Estimates from a network trained on simulations for possibly hypothetical materials (not calculations).

We ran ML-HSE06 + SOC on the GaAs0.75P0.25/Al0.3125Ga0.6875As heterojunction grown on GaAs(001) (remark: this method failed a lab check) and found that its electron barrier from the first layer into the second layer is 0.1 eV.